the B4 Pu1 Re1 (120) surface (Pbam, #55) was studied in ML-r2SCAN, where its isotropic part of the surface stress tensor (positive for tension) equals 2.50 N/m.
Within ML-r2SCAN, the (0001) surface of Co5Si3 (P63/mcm) is found to have an isotropic part of the surface stress tensor (positive for tension) of 1.44 N/m.
Within ML-r2SCAN+rVV10, the Bi3 S4 (20-1) surface (C2/m, #12) is found to have an isotropic part of the surface stress tensor (positive for tension) of 0.42 N/m.
The (114) surface of Sr2Fe3Sb2O2 (I4/mmm) was studied in ML-r2SCAN, where its isotropic part of the surface stress tensor (positive for tension) equals 0.34 N/m.
the Fe3 N1 Ti3 (111) surface (Fd-3m, #227) was studied in ML-r2SCAN, where its isotropic part of the surface stress tensor (positive for tension) equals 1.24 N/m.
the C2 Pt2 Y1 (310) surface (P4/mbm, #127) was studied in ML-r2SCAN, where its isotropic part of the surface stress tensor (positive for tension) equals 1.84 N/m.
the Ca5 Mg3 (10-11) surface (P6_3/mcm, #193) was studied in ML-r2SCAN, where its isotropic part of the surface stress tensor (positive for tension) equals 0.19 N/m.
the B1 Ir3 Sm1 (111) surface (Pm-3m, #221) was studied in ML-r2SCAN, where its isotropic part of the surface stress tensor (positive for tension) equals 2.60 N/m.
the H13C15N3O6 (10-11) surface (R-3c, #167) was studied in ML-r2SCAN, where its isotropic part of the surface stress tensor (positive for tension) equals 0.03 N/m.
The (21-30) surface of Zr2Ta (P63/mmc) was studied in ML-r2SCAN+rVV10, where its isotropic part of the surface stress tensor (positive for tension) equals 1.87 N/m.
the Cu1 O6 Si2 Sr1 (001) surface (I4/mmm, #139) was studied in ML-r2SCAN, where its isotropic part of the surface stress tensor (positive for tension) equals -1.04 N/m.
Within ML-r2SCAN, the (201) surface of MgHf2Pd2 (P4/mbm) is found to have an isotropic part of the surface stress tensor (positive for tension) of 1.22 N/m.
Within ML-r2SCAN, the La1 Si3 Ti1 (10-10) surface (P6_3/mmc, #194) is found to have an isotropic part of the surface stress tensor (positive for tension) of 1.52 N/m.
Within ML-r2SCAN, the (101) surface of W5B2P (I4/mcm) is found to have an isotropic part of the surface stress tensor (positive for tension) of 3.22 N/m.
Within ML-r2SCAN, the germanium disulfide (100) surface (Fd-3m, #227) is found to have an isotropic part of the surface stress tensor (positive for tension) of 0.56 N/m.
Within ML-r2SCAN, the La3 Rh4 (14-50) surface (R-3, #148) is found to have an isotropic part of the surface stress tensor (positive for tension) of 1.75 N/m.
the Cu1 Rh1 Zn2 (001) surface (P4/mmm, #123) was studied in ML-r2SCAN, where its isotropic part of the surface stress tensor (positive for tension) equals 1.29 N/m.
Within ML-r2SCAN, the (110) surface of ScMoN3 (C2/c) is found to have an isotropic part of the surface stress tensor (positive for tension) of 1.51 N/m.
the Ba2 Cs1 F11 P2 (101) surface (I4/mmm, #139) was studied in ML-r2SCAN+U, where its isotropic part of the surface stress tensor (positive for tension) equals 0.15 N/m.
Within ML-r2SCAN, the Mg4 N12 O1 P6 (110) surface (I-43m, #217) is found to have an isotropic part of the surface stress tensor (positive for tension) of 2.16 N/m.
The (0001) surface of CaGa2Ge2 (P-3m1) was studied in ML-r2SCAN, where its isotropic part of the surface stress tensor (positive for tension) equals 0.29 N/m.
the Gd1 Ru2 Si2 (110) surface (I4/mmm, #139) was studied in ML-r2SCAN, where its isotropic part of the surface stress tensor (positive for tension) equals 1.01 N/m.
the S2 Sc3 Se2 (001) surface (C2/m, #12) was studied in ML-r2SCAN+rVV10, where its isotropic part of the surface stress tensor (positive for tension) equals 0.19 N/m.
Within ML-r2SCAN, the niobium (001) surface (Cmcm, #63) is found to have an isotropic part of the surface stress tensor (positive for tension) of 2.11 N/m.